ML estimates for real and hypothetical materials (not first-principles results):

[ML-r2SCAN+rVV10] monolayer HfS2 on Y(10-10): work per unit area to rigidly separate the interface = 2.6 J m-2
[ML-r2SCAN+rVV10] Cs12TeAt8Se in R-3c: predicted band gap = 2.1 eV
[ML-r2SCAN+U] (0 0 1) MgInGaO4 surface in P4_122: ionization energy = 6.3 eV
[ML-r2SCAN] amorphous aluminum calcium phosphorus oxide (Ca/(Al+Ca+P) = 0.3, P/(Al+Ca+P) = 0.11) (remark: a learned potential made the glass): static relative permittivity = 9
[ML-revTPSS] Mg7In3AgPd2 in Cmmm: formation enthalpy = -0.3 eV per atom
[ML-r2SCAN+rVV10] Bi2MnS4 in Fd-3m: modulus of rigidity = 18 GPa
[ML-r2SCAN+rVV10 with HSE06 band edges] lanthanum yttrium oxide (001) covered by ScAlN2 (010) [wurtzite (10-10)], coincidence cell 2: valence band lineup (ScAlN2 measured from LaYO3) = 1.6 eV
[ML-HSE06] amorphous Se-Sb-Ge (31 at.% Sb and 18 at.% Ge, balance Se) (remark: a learned potential made the glass): predicted band gap E_g excluding band-tail states = 1.7 eV
[ML-r2SCAN+rVV10] Ru2SO6 in P2_12_12_1: predicted band gap = 0.4 eV
[ML-HSE06] (3 1 1) K2Na2Sm4Nb2O13 surface in C2/c, from the bulk band edges (remark: 4f levels left out): ionization energy = 6.4 eV
[ML-r2SCAN] YMn3Cr4SiN5 in Aea2, neutral Y monovacancy, Y-rich: formation enthalpy = 4.5 eV
[ML-r2SCAN] (1 0 7) Y3Ag4Ga4 surface in Immm: surface energy = 1.2 J m-2